# ML estimates for materials that may not exist (not simulated directly)

## Rb₂ZrSe₃ in Pn-3
ML-r²SCAN+rVV10 shifted to the HSE06 gap results
ideal PCE at 0.5 μm absorber thickness (direct transitions only): 11 %

## K₃YP₂S₈ in P2₁/c
ML-r²SCAN+rVV10 shifted to the HSE06 gap results
ideal PCE at 0.5 μm absorber thickness (direct transitions only): 1 %

## RbNaSe₃ in Cmc2₁
ML-r²SCAN+rVV10 shifted to the HSE06 gap results
ideal PCE at 0.5 μm absorber thickness (direct transitions only): 25 %

## Rb₃GdV₂O₈ in P-3m1
ML-r²SCAN shifted to the HSE06 gap results
ideal PCE at 0.5 μm absorber thickness (direct transitions only): 0 %

## Ag2HgAsS4 in Pc
ML-r²SCAN shifted to the HSE06 gap results
ideal PCE at 0.5 μm absorber thickness (direct transitions only): 29 %

## MnYCl6 in P-1
ML-r²SCAN shifted to the HSE06 gap results
ideal PCE at 0.5 μm absorber thickness (direct transitions only): 16 %

## Li₆Sc(BO₃)₃ in P2₁/c
ML-r²SCAN shifted to the HSE06 gap results
ideal PCE at 0.5 μm absorber thickness (direct transitions only): 0 %

## SrNi(SO₄)₂ in C2/m
ML-r²SCAN+U shifted to the HSE06 gap results
ideal PCE at 0.5 μm absorber thickness (direct transitions only): 0 %